Estimates for ideal, clean interfaces

Formula & Theory & W$_{sep}$ [J m-2] \\
\hline
CaCN$_2$ (01$\bar{1}$2)/cubic C (100) stack & ML-estimated r2SCAN+rVV10 & 1.24 \\
ZnSnSb$_2$ (110)/TiS$_2$ (0001) stack & ML-estimated r2SCAN+rVV10 & 0.35 \\